| crystal | space group | method | remark | estimated dE_g/d ln V [eV] |
|---|---|---|---|---|
| Pb2Ti7O16 | P21/c | ML-r2SCAN meta-GGA | - | 1.0 |
| Sc₂Ge₃Bi₄C₃O₂₁ | P2₁/c, no. 14 | ML-r2SCAN meta-GGA | - | -1.1 |
| C₂H₁₂Mn₂N₂O₁₀P₂ | P2₁/c, no. 14 | ML-r²SCAN+U+rVV10 | - | -0.3 |
| Na₃CuNb₄O₁₂ | R3̄, no. 148 | ML-r²SCAN+rVV10 | - | 0.9 |
| SnN₂Se₂ | C2/m, no. 12 | ML-r²SCAN+rVV10 | - | 0.0 |
| LaAgSeS | P2₁/c, no. 14 | ML-r2SCAN meta-GGA | - | 0.6 |
| KCa₂Si₃O₈(OH) | P1̄, no. 2 | ML-r2SCAN meta-GGA | - | -4.8 |
| Cs₂EuHf₆Br₁₈ | R3̄, no. 148 | ML-r²SCAN+rVV10 | - | 0.3 |
| BaGeF₄ | I4/mcm, no. 140 | ML-r²SCAN+U | - | 0.7 |
| Bi₆FeSb₃O₁₈ | P1, no. 1 | ML-r²SCAN+U | - | -0.8 |
| SSe | P1, no. 1 | ML-r²SCAN+rVV10 | - | 2.6 |
| KLi₇Be₈Sb₇N | P1̄, no. 2 | ML-r2SCAN meta-GGA | - | 0.3 |
| C₆H₈Be₂O₆N₄ | C2/c, no. 15 | ML-r²SCAN+rVV10 | - | 1.9 |
| GaCl2F | Immm | ML-r2SCAN meta-GGA | - | -1.3 |
| P₂OsNNa₅ | Pnma, no. 62 | ML-r2SCAN meta-GGA | - | 0.0 |
| TlBiP₂Se₆ | P2₁, no. 4 | ML-r2SCAN meta-GGA | - | 2.7 |
| La₂AlP₃ | C2/c, no. 15 | ML-r2SCAN meta-GGA | - | 1.1 |
| magnesium hydroxyfluoride | P1̄, no. 2 | ML-r2SCAN meta-GGA | - | -4.7 |
| S2Cr2O7 | C2/c | ML-r2SCAN meta-GGA | - | 1.0 |
| C7H14BrN10O6V | P-1 | ML-r²SCAN+rVV10 | - | 0.6 |
| Ba₃ZrTePd₃O₁₄ | P312, no. 149 | ML-r2SCAN meta-GGA | - | -1.1 |
| CaSmCuO₃Cl | P4/nmm, no. 129 | ML-r2SCAN meta-GGA | 4f levels left out | -0.2 |
| Ba₂Se₅ | I4/m, no. 87 | ML-r²SCAN+rVV10 | - | 0.9 |
| YAlCr₂S₆ | R3, no. 146 | ML-r2SCAN meta-GGA | - | -1.5 |
| Ca₅OS₄ | I4, no. 79 | ML-r²SCAN+rVV10 | - | 2.5 |
| CaB₂C₂O₇ | P3m1, no. 156 | ML-r2SCAN meta-GGA | - | 0.6 |
| Sr₇B₄S₁₃ | C2/c, no. 15 | ML-r²SCAN+rVV10 | - | 1.8 |
| LaNb₃O₉ | P2₁/m, no. 11 | ML-r2SCAN meta-GGA | - | -2.8 |
| Li₃CoF₆ | P2₁2₁2₁, no. 19 | ML-r²SCAN+U | - | -0.2 |
| ScGaN2 | Pmc21 | ML-r2SCAN meta-GGA | - | -4.4 |
| copper barium tin selenide | I222, no. 23 | ML-r²SCAN+rVV10 | - | 2.9 |